Estimates from a network trained on simulations for possibly hypothetical materials.

When an I-on-Se substitution (ISe) in Cu$_{2}$HfSeTe$_{2}$ (C2/m) is calculated with ML-DFT-HSE06 (remark: further charges may be stable), the (0/1+) donor level above the valence band is 0.79 eV.

When an I-on-Te substitution (ITe) in ordered Ba$_{0.5}$Ca$_{0.5}$Te$_{2}$ (P4/nbm) is calculated with ML-DFT-HSE06 (remark: further charges may be stable), the (0/1+) donor level above the valence band is 0.07 eV.

We ran ML-r2SCAN with HSE06 band edges on a C-on-O substitution (CO) in CaMoO$_{4}$ (I4$_{1}$/a) (remark: further charges may be stable) and found that its (0/1+) donor level above the valence band is 3.24 eV.

When a S antisite on the Li site (SLi) in Li$_{2}$S$_{2}$SeSi (Cmc2$_{1}$) is calculated with ML-DD-RSH-CAM (remark: further charges may be stable), the (0/1+) donor level above the valence band is 1.67 eV.

We ran ML-DD-RSH-CAM on a Li-on-Ca substitution (LiCa) in CaSiSr (Pnma) (remark: further charges may be stable) and found that its (0/1+) donor level above the valence band is 0.01 eV.

When interstitial Ca in CaS (Fm-3m) is calculated with ML-r2SCAN with HSE06 band edges (remark: further charges may be stable), the (0/1+) donor level above the valence band is 3.37 eV.

We ran ML-DFT-HSE06 on a Mn-on-In substitution (MnIn) in In$_{2}$Se$_{4}$Sr (Fddd) (remark: further charges may be stable) and found that its (0/1+) donor level above the valence band is 0.15 eV.

We ran ML-DD-RSH-CAM on a F-on-S substitution (FS) in CaS$_{3}$ (P$\bar{1}$) (remark: further charges may be stable) and found that its (0/1+) donor level above the valence band is 0.48 eV.

When a S antisite on the C site (SC) in C$_{3}$In$_{12}$S$_{4}$Te$_{8}$ (Cmc2$_{1}$) is calculated with ML-r2SCAN with HSE06 band edges (remark: further charges may be stable), the (0/1+) donor level above the valence band is 0.72 eV.

When a Mn-on-Cu substitution (MnCu) in chalcopyrite-type CuN$_{2}$P is calculated with ML-DFT-HSE06 (remark: further charges may be stable), the (0/1+) donor level above the valence band is 3.14 eV.

We ran ML-DFT-HSE06 on a Hg interstitial (Hg$_{i}$) in ordered Mg$_{0.5}$Hg$_{0.5}$S (P3m1) (remark: further charges may be stable) and found that its (0/1+) donor level above the valence band is 1.64 eV.

When a vacant H site (VH) in C$_{10}$H$_{14}$B$_{2}$CdCl$_{4}$Ge$_{2}$O$_{4}$ (P$\bar{1}$) is calculated with ML-DD-RSH-CAM (remark: further charges may be stable), the (0/1+) donor level above the valence band is 3.24 eV.